strontium yttrium lanthanum oxide (Sr3YLaO6) in #167
functional: ML-r²SCAN
orientation-averaged linear expansion coefficient α(300 K): 12.7 ×10⁻⁶ K⁻¹

manganese tungsten nitride (Mn10W3N13) in #65
functional: ML-r²SCAN, quasi-harmonic to first order
α_V/3 at 300 K (r2SCAN): 8.4 ×10⁻⁶ K⁻¹